Machine-learning estimates, not calculations

surrogate r²SCAN+rVV10 run on cubic Li(110) deposited on hexagonal ZrB2(10-11) finished: interface separation energy = 2.1 J m-2
surrogate r²SCAN+rVV10 run on hexagonal ZnO(10-10) deposited on trigonal MgO2H2(0001) finished: interface separation energy = 0.9 J m-2
surrogate r²SCAN+rVV10 run on cubic ScPt3(111) deposited on cubic PaIr3(100) finished: interface separation energy = 4.1 J m-2
surrogate r²SCAN+rVV10 run on hexagonal Hf(10-11) deposited on cubic ZnGa2O4(110) (remark: this method failed a lab check: work of separation) finished: interface separation energy = 3.7 J m-2